Machine-learning estimates for materials that may not exist (not simulated directly)

We ran ML-DFT (r2SCAN) on ScPd2AgGa2 (P-3m1, no. 164) and found that its compressional wave velocity is 4.4 km s⁻¹.